Machine-learning estimates, not calculations

We ran ML-r²SCAN+rVV10 on P42/mnm MgH2(110) on I-42m Ag2BaGeS4(001) and found that its work of separation is 0.66 J m⁻².